Machine-learning estimates, not calculations

estimated HSE06 hybrid DFT run on zinc-blende ZnS (F-43m), nearest-neighbor P_{S}–Y_{Zn} pair finished: binding energy (positive if they attract) (Fermi level at the conduction band's bottom) = 0.41 eV
ML-estimated HSE06 hybrid DFT run on m-hafnia, nearest-neighbor Li_{Hf}–Li_{i} pair (remark: shallow levels aren't counted) finished: transition level above valence band (+2/+1) = 0.33 eV
estimated HSE06 hybrid DFT run on Y2O3 (Ia-3), Cl migration by the vacancy mechanism, bixbyite, on O's site, paired with a vacancy of O, charge +1 finished: migration barrier = 2.62 eV
ML-HSE06 hybrid DFT run on cubic diamond (carbon), nearest-neighbor Cl_{C}–Ti_{C} pair (remark: shallow levels aren't counted) finished: transition level above valence band (+1/0) = 3.29 eV
surrogate HSE06 hybrid DFT run on 4H-silicon carbide, complex formed by a silicon-on-carbon antisite defect and interstitial vanadium (remark: shallow levels aren't counted) finished: transition level above valence band (+3/+2) = 0.93 eV
surrogate HSE06 hybrid DFT run on monoclinic gallium(III) oxide, nearest-neighbor Sc_{Ga}–V_{Ga} pair (remark: shallow levels aren't counted) finished: transition level above valence band (-2/-3) = 2.09 eV
surrogate HSE06 hybrid DFT run on h-boron nitride, nearest-neighbor Re_{B}–Cu_{i} pair (remark: shallow levels aren't counted) finished: transition level above valence band (+3/+2) = 0.98 eV
ML-estimated HSE06 hybrid DFT run on IGZO (P2/m), nearest-neighbor As_{Zn}–Sc_{Zn} pair, alloy with ordered site occupancy finished: binding energy (positive if they attract) (between neutral defects) = -0.16 eV